Properties predicted by machine learning for possibly hypothetical materials (not calculations).

Formula & Space group & Theory & ΔH$_f$ [eV atom⁻¹] \\
\hline
Nb2MoCu & P4/mmm & ML-r2SCAN meta-GGA & 0.0 \\